Task: estimate the ML-r²SCAN+rVV10 with HSE06 band edges result for interstitial O in SeOF2 (P21) (in the growth that favours it most) (remark: further charges may be stable).
Answer: formation energy with Fermi level in mid gap 1.5 eV

Q: What does ML-r²SCAN+rVV10 with HSE06 band edges give for Ge2ON2 (010) (Cmc2_1) on top of NbRuSb (110) (F-43m)?
A: The valence offset (film less substrate) is -2.2 eV.

Task: estimate the ML-r²SCAN result for amorphous calcium bismuth oxynitride (Ca0.67Bi0.33O0.466N0.466) (remark: a learned potential made the glass).
Answer: static dielectric constant 19

Task: estimate the ML-r²SCAN result for a neutral vacant Co site in tetragonal CoMoSc2C (P4/mmm) (Co-rich).
Answer: formation energy 1.6 eV